Surrogate-model predictions

wurtzite ZnO [P63mc], Hf substituting for Zn directly beside a single H interstitial by ML-estimated HSE06 → binding energy associated with Hf_Zn(+2) + H_i(+1) + 2 e⁻ → Hf_Zn–H_i(+1) -0.4 eV
4H-SiC, C at a Si site paired with a Co interstitial by surrogate HSE06 → pair binding energy (C_Si(0) + Co_i(-1) → C_Si–Co_i(-1)) 1.44 eV
zinc-blende InP, first-neighbour pair formed by the La_In substitutional defect and the Sc-on-In substitution by estimated HSE06 → binding energy of the complex formed via La_In(0) + Sc_In(0) → La_In–Sc_In(0) 0.02 eV
β-Si3N4, S substituting for N next to the Be-on-Si substitution by surrogate HSE06 → binding energy with pair and constituents neutral 5.95 eV
α-quartz SiO2, 1NN complex of Li on the Si sublattice with the N_O substitutional defect by ML-HSE06 → energy gain upon Li_Si(0) + N_O(0) → Li_Si–N_O(0) 3.64 eV
θ-Al2O3, Be on Al's site next to Te on O's site by ML-estimated HSE06 → pair binding energy at total charge +3 3.54 eV
diamond-cubic Ge, In at a site normally held by Ge and K at a site normally held by Ge on neighbouring sites by surrogate HSE06 → binding energy at E_F = the valence band's top 1.07 eV
hexagonal BN, nearest-neighbour configuration of Cu at an interstitial site and Ga on the B sublattice by ML-estimated HSE06 → stabilization energy of the pair in Ga_B(0) + Cu_i(0) → Ga_B–Cu_i(0) 1.67 eV
wurtzite GaN, defect pair of the vanadium interstitial and Y at the Ga position by ML-hybrid DFT (HSE06) → binding energy (positive if they attract) (Fermi level at the conduction band's bottom) 0.39 eV
cubic CdTe, vacancy on the Cd sublattice paired with the Ta-on-Cd substitution at nearest-neighbour distance by estimated HSE06 → complex binding energy, Ta_Cd(+1) + v_Cd(0) → Ta_Cd–v_Cd(+1) 0.18 eV
C-type Y2O3, complex of a Ga_O substitution and a Se_O substitution by ML-estimated HSE06 → charge-neutral pair binding energy 0.92 eV
β-Ga2O3 [C2/m], Se_O-H_i pair by ML-estimated HSE06 → fixed-charge binding energy (q = +3) -0.56 eV
rhombohedral LaAlO3, yttrium on the lanthanum site paired with a Co_i interstitial by estimated HSE06 → binding energy (positive if they attract) (Y_La(0) + Co_i(0) → Y_La–Co_i(0)) 0.22 eV
InGaZnO4 [P2/m], substitutional Li on the Zn site and Cr at an interstitial site on neighbouring sites, an ordered alloy by surrogate HSE06 → binding energy (positive if they attract) (Li_Zn(-1) + Cr_i(+2) → Li_Zn–Cr_i(+1)) 1.38 eV
baddeleyite-type HfO2, Mo on Hf's site next to Nb on Hf's site by ML-estimated HSE06 → charge-neutral pair binding energy 0.05 eV
hafnon, HfSiO4, nearest-neighbour pair of the Cl_i defect and a single Mg atom replacing Hf by ML-estimated HSE06 → complex binding energy, Mg_Hf(0) + Cl_i(+2) → Mg_Hf–Cl_i(+2) 1.74 eV
monoclinic ZrO2 [P21/c], nearest-neighbour configuration of Mg at a site normally held by Zr and the As_O substitutional defect by ML-predicted HSE06 → equilibrium binding energy at the conduction band's bottom -0.13 eV
rutile SnO2, Zr_Sn-Cl_i complex by surrogate HSE06 → binding energy associated with Zr_Sn(0) + Cl_i(+2) → Zr_Sn–Cl_i(+2) 0.5 eV
c-In2O3, C in place of one O atom next to a Cr interstitial by ML-predicted HSE06 → binding energy (positive if they attract) (C_O(+2) + Cr_i(+2) → C_O–Cr_i(+4)) 0.29 eV
diamond cubic Si [Fd-3m], complex of a Cl atom at an interstitial site and interstitial Cu by ML-predicted HSE06 → binding energy (positive if they attract) (Cl_i(+1) + Cu_i(0) → Cl_i–Cu_i(+1)) 0.51 eV
cuprite (Cu2O), complex of substitutional P on the Cu sublattice and a vacant Cu site by surrogate HSE06 → fixed-charge binding energy for P_Cu(0) + v_Cu(-1) → P_Cu–v_Cu(-1) 0.32 eV
litharge-type SnO, Sn monovacancy paired with Mg substituting for Sn at nearest-neighbour distance by estimated HSE06 → energy released by the reaction Mg_Sn(0) + v_Sn(-2) → Mg_Sn–v_Sn(-2) 0.36 eV
CuAu-I ordered InGaAs2 [P-4m2], complex of one Al atom in place of a host Ga atom and K at a site normally held by Ga at nearest-neighbour separation, an ordered alloy by estimated HSE06 → binding energy of the complex formed via Al_Ga(0) + K_Ga(-1) → Al_Ga–K_Ga(-1) 0.13 eV
tetragonal SrTiO3 [I4/mcm], C on O's site next to Fe on Sr's site by ML-HSE06 → association energy for C_O(-2) + Fe_Sr(0) → C_O–Fe_Sr(-2) 0.7 eV
hexagonal La2O3, nearest-neighbour pair of one N atom in place of a host O atom and the Be_La substitutional defect by ML-estimated HSE06 → association energy for Be_La(+1) + N_O(+5) → Be_La–N_O(+6) 2.59 eV
wurtzite BeO, In_Be substitution beside In in place of one Be atom by surrogate HSE06 → binding energy in the neutral charge state 2.15 eV
wurtzite AlN, Ba on the Al sublattice in the first coordination shell of a single Si atom replacing Al by ML-predicted HSE06 → pair binding energy (Ba_Al(0) + Si_Al(+1) → Ba_Al–Si_Al(+1)) 0.51 eV
zinc-blende ZnTe, complex of Na at a Zn site and the Te vacancy by estimated HSE06 → reaction energy gain for Na_Zn(-1) + v_Te(+2) → Na_Zn–v_Te(+1) 1.11 eV
zinc-blende GaAs, one Y atom in place of a host Ga atom adjacent to a single In atom replacing Ga by ML-HSE06 → binding energy of the complex formed via In_Ga(0) + Y_Ga(0) → In_Ga–Y_Ga(0) -0.03 eV